# Approximate values from a learned model for known or invented materials (not first-principles results)

compound	symmetry	case	functional	remark	result
tetragonal Pr3Al12FeCo2	P4, no. 75	(100) surface	ML-r2SCAN	-	surface energy 1.40 J/m2
orthorhombic Te9As4N2	Pnma, no. 62	tellurium diffusing interstitially, path: the easiest	ML-r2SCAN+rVV10 on a learned potential's paths	-	migration barrier 0.40 eV
Ra14Mn8TeW7O45	Fm-3m	-	ML-r2SCAN+U	-	shear modulus 70 GPa
CrB6H18I7	C2/m	-	ML-HSE06	-	estimated band gap 2.60 eV
rhombohedral Sr12In5Ni6Pd	R-3m, no. 166	-	ML-r2SCAN	-	estimated band gap 0.00 eV
Pb3Ba on amorphous HfSiO4	-	-	ML-r2SCAN	a learned potential made the glass	unrelaxed work of separation 1.21 J/m²
monoclinic C16H12	P21/c, no. 14	-	ML-r2SCAN	-	mean electron effective mass 3.0 m_e
trigonal MgH2	P3121, no. 152	-	ML-r2SCAN+U	-	shear modulus 25.0 GPa